Machine-learning estimates for possibly hypothetical materials (not first-principles results)

crystal, space group, theory, estimated direct band gap [eV]
triclinic KSn3MgF3, "P-1, triclinic", ML-r2SCAN+rVV10, 0.88
Bi5CuS8, C2, ML-r2SCAN, 0.66
monoclinic Cs4K2Be2O5, "C2/m, monoclinic", ML-HSE06, 3.78
triclinic CaCdCu2SnSe4S2, "P-1, triclinic", ML-r2SCAN+rVV10, 0.47
hexagonal In2WN4, "P-62m, hexagonal", ML-HSE06, 2.39
triclinic N6H3B3F9Li3, "P-1, triclinic", ML-r2SCAN+rVV10, 5.62
monoclinic FrRbVSe3, "C2/m, monoclinic", ML-HSEsol, 2.08
triclinic Ag2CaSn2Cl8, "P-1, triclinic", ML-HSE06, 4.04
monoclinic MgZn2S3, "Cc, monoclinic", ML-r2SCAN, 3.09
orthorhombic Cs3RaSr2H9, "Ima2, orthorhombic", ML-HSE06, 3.70
Rb3Bi2I6Br3, P-3m1, ML-HSE06, 2.66
monoclinic K3ScPu2S6, "C2/m, monoclinic", ML-HSE06, 2.44